Surrogate-model predictions

Q: What does surrogate HSE06 give for In on Si's site next to Te on N's site in β-Si3N4?
A: The neutral complex dissociation energy is 5.31 eV.

Q: What does ML-HSE06 give for As on O's site next to a vacancy of O in θ-Al2O3 (C2/m)?
A: The binding energy (Fermi level at mid-gap) is 2.51 eV.

Task: estimate the estimated HSE06 result for Au at a site normally held by Si and one Au atom in place of a host Si atom side by side in diamond cubic Si (Fd-3m).
Answer: neutral-state association energy 1.57 eV

Q: What does surrogate HSE06 give for substitutional iodine on the oxygen sublattice paired with a tantalum atom occupying a hafnium site in polar orthorhombic HfO2?
A: The energy released by the reaction I_O(+1) + Ta_Hf(0) → I_O–Ta_Hf(+1) is 0.54 eV.

Task: estimate the ML-HSE06 result for a complex of a single Y atom replacing Al and Se at a site normally held by N at nearest-neighbour separation in wurtzite AlN (P63mc).
Answer: energy released by the reaction Se_N(+1) + Y_Al(0) → Se_N–Y_Al(+1) -0.02 eV

Task: estimate the ML-estimated HSE06 result for the nearest-neighbour configuration of a single Ni interstitial and the Bi_Si substitutional defect in 3C-SiC.
Answer: fixed-charge binding energy (q = +1) 0.06 eV

Task: estimate the ML-HSE06 result for a nearest-neighbor pair of an O_i interstitial and Y at a Si site in α-quartz SiO2.
Answer: binding energy (positive if they attract) (Y_Si(-1) + O_i(-2) → Y_Si–O_i(-3)) -0.79 eV

Task: estimate the ML-estimated HSE06 result for the N_O-Si_La complex in hexagonal La2O3.
Answer: charge-neutral pair binding energy 3.03 eV

Q: What does surrogate HSE06 give for a complex of Cd substituting for Ga and substitutional I on the N sublattice in wurtzite GaN?
A: The binding energy in the neutral charge state is 3.47 eV.

Task: estimate the estimated HSE06 result for the Ga_Zr substitutional defect immediately neighbouring one Mn atom in place of a host Hf atom in HfZrO4 (Pc) (an ordered alloy).
Answer: binding energy, neutral complex from neutral partners 0.55 eV

Task: estimate the estimated HSE06 result for the As_Ga-Cd_Ga pair in zinc-blende GaP.
Answer: fixed-charge binding energy (q = 0) 0.47 eV

Task: estimate the ML-HSE06 result for a complex of silicon on the indium site and an iron interstitial in bixbyite In2O3.
Answer: binding energy (positive if they attract) (Fermi level at the host's own trapped hole's level) -0.53 eV

Q: What does surrogate HSE06 give for Ca replacing a Ti atom paired with a Ni atom at an interstitial site in anatase TiO2 (I41/amd)?
A: The binding energy for all-neutral constituents is 3.89 eV.

Q: What does surrogate HSE06 give for the nearest-neighbour pair of Sc at a site normally held by Zn and substitutional Al on the Zn site in zinc-blende ZnS (F-43m)?
A: The binding energy (positive if they attract) (Al_Zn(+1) + Sc_Zn(+1) → Al_Zn–Sc_Zn(+2)) is -0.32 eV.

Q: What does ML-predicted HSE06 give for the Sb_La-Cl_i pair in rhombohedral LaAlO3?
A: The energy lowering upon pairing, Sb_La(-2) + Cl_i(-1) → Sb_La–Cl_i(-3) is 0.59 eV.

Task: estimate the ML-predicted HSE06 result for a complex of Al on the Ga site and Ti at a Ga site in zinc-blende GaAs.
Answer: Fermi-level-dependent binding energy at the conduction band's bottom -0.01 eV

Task: estimate the ML-estimated HSE06 result for a complex of Ag in place of one Si atom and an extra, interstitial Fe atom in orthorhombic Si2N2O.
Answer: binding energy at E_F = mid-gap 2.91 eV

Q: What does ML-estimated HSE06 give for Ta occupying one In site with the Cl-on-P substitution as its nearest neighbour in zinc-blende InP?
A: The association energy for Cl_P(0) + Ta_In(0) → Cl_P–Ta_In(0) is 0.72 eV.

Task: estimate the estimated HSE06 result for substitutional B on the W site directly beside Ga occupying one W site in 2H-WSe2.
Answer: binding energy (positive if they attract) (B_W(-1) + Ga_W(-2) → B_W–Ga_W(-3)) -0.33 eV

Q: What does surrogate HSE06 give for a vanadium substitutional on germanium paired with an indium substitutional on silicon in zinc blende GeSi (atomically ordered alloy)?
A: The binding energy (positive if they attract) (between neutral defects) is 1.76 eV.

Task: estimate the surrogate HSE06 result for substitutional Si on the Sn site paired with Fe substituting for Sn at nearest-neighbour distance in romarchite (SnO).
Answer: binding energy, neutral complex from neutral partners 0.05 eV

Q: What does ML-estimated HSE06 give for Ca on F's site next to Re on Ca's site in fluorite CaF2?
A: The complex binding energy, Ca_F(-1) + Re_Ca(-2) → Ca_F–Re_Ca(-3) is 1.45 eV.

Q: What does ML-estimated HSE06 give for the nearest-neighbour pair of the P_C substitutional defect and a single H interstitial in diamond?
A: The pair binding energy (P_C(+1) + H_i(0) → P_C–H_i(+1)) is -0.22 eV.

Q: What does ML-estimated HSE06 give for the Y-on-Mg substitution as a nearest neighbour of one C atom in place of a host Mg atom in B1 MgO?
A: The neutral binding energy is 2.11 eV.